amorphous boron aluminum yttrium oxide (B<sub>0.73</sub>Al<sub>0.14</sub>Y<sub>0.13</sub>O<sub>1.5</sub>)
functional: ML-r²SCAN with HSE06's shift
remark: a learned potential made the glass; this method failed a lab check
estimated Tauc optical gap: 6.96 eV

cubic CoSi(100) deposited on orthorhombic Si<sub>2</sub>N<sub>2</sub>O(100)
functional: ML-r²SCAN+rVV10 with HSE06 band edges
remark: this method failed a lab check
n-SBH: 4.07 eV

Sb in R-3m, dilute Zr solute
functional: ML-r²SCAN+rVV10
solution enthalpy referenced to the pure solute element: 0.27 eV

amorphous Sn–Ag–Te (13 at.% Sn, 8 at.% Ag and 79 at.% Te)
functional: ML-r²SCAN+rVV10
remark: a learned potential made the glass
formation energy: 0.04 eV atom⁻¹

C in P6<sub>3</sub>/mmc, No. 194, dilute Cl<sub>C</sub>
functional: ML-r²SCAN+rVV10
solution enthalpy referenced to the pure solute element: 5.22 eV

Sc4 Te7 Tl1 in P-3m1, No. 164, (0001) surface
functional: ML-DFT (r2SCAN)
γ<sub>surf</sub>: 0.06 J m⁻²

amorphous Fe–W–B (68 at.% Fe, 6 at.% W and 26 at.% B)
functional: ML-DFT (r2SCAN)
remark: a learned potential made the glass
formation energy: 0.04 eV atom⁻¹

C1 S1 Ti2 in P6<sub>3</sub>/mmc, No. 194, C_S + S_C antisite pair, charge: 0
functional: ML-DFT (r2SCAN)
energy cost of swapping two nearby atoms: 3.59 eV

RuPoBr6 in C2, Br vacancy
functional: ML-DD-RSH-CAM
remark: further charges may be stable
trap level E<sub>t</sub> − E<sub>v</sub> (1−/0): 1.83 eV

YPoTe3Pb in Aem2
functional: ML-r²SCAN, quasi-harmonic to first order
α<sub>V</sub>/3 at 300 K (r2SCAN): 17.4 ppm/°C

amorphous Si-Zr-Te-O-N (cation ratio Si:Zr:Te = 56:32:12, N/(N+O) = 0.28)
functional: ML-r²SCAN+rVV10
remark: a learned potential made the glass
Young's modulus of elasticity: 105 GPa

BaGd3MgCl3F10 in P2/c
functional: ML-r²SCAN+rVV10
hole effective mass m<sub>h</sub>*: 6.2 m0

Au1 N1 Pd3 in Pm-3m, No. 221
functional: ML-DFT (r2SCAN)
G-modulus: 44.4 GPa

amorphous hafnium zirconium titanium oxide (Hf<sub>0.72</sub>Zr<sub>0.16</sub>Ti<sub>0.12</sub>O<sub>2</sub>)
functional: ML-r²SCAN with HSE06's shift
remark: a learned potential made the glass; this method failed a lab check
estimated Tauc optical gap: 4.42 eV

Y6Te5Se in C2/m, (001) surface
functional: ML-r²SCAN+D4
γ<sub>surf</sub>: 0.78 J m⁻²

Bi4 Cr3 Cs2 O20 Te2 in P-1, No. 2
functional: ML-hybrid DFT (HSE06)
estimated band-gap energy: 3.34 eV

PrAu2In3 in P6/mmm
functional: ML-DFT (r2SCAN)
electrical resistivity at 300 K: 27.1 micro-ohm cm

Fe1 K1 O4 Zr1 in Cmc2<sub>1</sub>, No. 36
functional: ML-DFT (r2SCAN)
enthalpy of formation: -2.59 eV atom⁻¹

interface of CdSe with Al<sub>0.75</sub>Ga<sub>0.25</sub>As<sub>0.0625</sub>Sb<sub>0.9375</sub>, (001) orientation, at the in-plane lattice constant of GaSb
functional: ML-HSE06 + SOC
remark: this method failed a lab check
VBO (CdSe − Al<sub>0.75</sub>Ga<sub>0.25</sub>As<sub>0.0625</sub>Sb<sub>0.9375</sub>): -1.20 eV

Cl6 In1 Pd1 Tl1 in P312, No. 149
functional: ML-hybrid DFT (HSE06)
estimated band-gap energy: 2.61 eV

Ti<sub>3</sub>Mo/amorphous SiO<sub>2</sub> gate stack
functional: ML-DFT (r2SCAN)
remark: a learned potential made the glass
work of separation W<sub>sep</sub> without relaxation: 3.18 J m⁻²

Bi3 Ca4 S4 Ta1 in P1, No. 1
functional: ML-r²SCAN+rVV10
enthalpy of formation: -1.49 eV atom⁻¹

As2 La3 Pt1 in I4/mmm, No. 139
functional: ML-r²SCAN+rVV10
ω<sub>p</sub>: 2.81 eV

Ba1 O6 S2 in P-31m, No. 162, Ba diffusing interstitially, ion charge: 2, path: the easiest
functional: ML-r²SCAN on a learned potential's paths
activation energy for migration: 1.15 eV

amorphous Sb19As53Te28
functional: ML-r²SCAN+D3
remark: a learned potential made the glass
estimated bandgap energy with band tails omitted: 1.04 eV

interface of In<sub>0.1875</sub>Ga<sub>0.8125</sub>As<sub>0.3125</sub>Sb<sub>0.6875</sub> with InP<sub>0.4375</sub>As<sub>0.5625</sub>, (001) orientation, at the in-plane lattice constant of In<sub>0.7</sub>Al<sub>0.3</sub>As
functional: ML-HSE06 + SOC
remark: this method failed a lab check
CBO (InAs<sub>0.5625</sub>P<sub>0.4375</sub> − In<sub>0.1875</sub>Ga<sub>0.8125</sub>As<sub>0.3125</sub>Sb<sub>0.6875</sub>): -0.39 eV

Ba1 Ca3 Sn1 in Cmce, No. 64
functional: ML-DFT (r2SCAN)
enthalpy of formation: -0.40 eV atom⁻¹

amorphous Si-Zr-O-N (cation ratio Si:Zr = 95:5, N/(N+O) = 0.1)
functional: ML-r²SCAN with HSE06's shift
remark: a learned potential made the glass; this method failed a lab check
estimated Tauc optical gap: 5.43 eV

monolayer WSi2N4 on Ga(010)
functional: ML-r²SCAN+rVV10
ideal work of separation (unrelaxed): 0.26 J m⁻²

tetragonal TbPO<sub>4</sub>, C<sub>O</sub>
functional: ML-hybrid DFT (HSE06)
remark: further charges may be stable; 4f levels left out
trap level E<sub>t</sub> − E<sub>v</sub> (1−/0): 4.23 eV

Hf12 N13 in P-1, No. 2
functional: ML-DFT (r2SCAN)
ω<sub>p</sub>: 5.12 eV

Au, single ruthenium impurity atom
functional: ML-DFT (r2SCAN)
solution enthalpy referenced to the pure solute element: 1.41 eV